Approximate values from a learned model (not calculations):

ML-r²SCAN gives Ta2NbIr (P4/mmm, #123) a Debye temperature of 318 K.
ML-r²SCAN predicts that Ti3GaRu4 (P4/mmm) has a Debye temperature of 483 K.
ML-r²SCAN gives CrRh2Ru5 (I4/mmm) a Debye temperature of 532 K.
ML-r²SCAN gives Sr2CaBa3 (P4/mmm, #123) a Debye temperature of 121 K.
ML-r²SCAN predicts that TiCoAl (Pnma, #62) has a Debye temperature of 407 K.
ML-r²SCAN predicts that Pd16BBi7 (P1) has a Debye temperature of 172 K.
ML-r²SCAN gives Zr3SnO8 (P-1, #2) a Debye temperature of 530 K.
ML-r²SCAN predicts that MgCoPt2 (P4/mmm, #123) has a Debye temperature of 334 K.
ML-r²SCAN predicts that Ti3SnP7Pt3 (P-3m1, #164) has a Debye temperature of 369 K.
ML-r2SCAN+rVV10 gives Sr2Y2SnBiAs (P31m) a Debye temperature of 243 K.
ML-r2SCAN+U predicts that Al2Ga2Cu3O8 (I-4) has a Debye temperature of 440 K.
ML-r²SCAN gives CsK2Au7 (Amm2, #38) a Debye temperature of 143 K.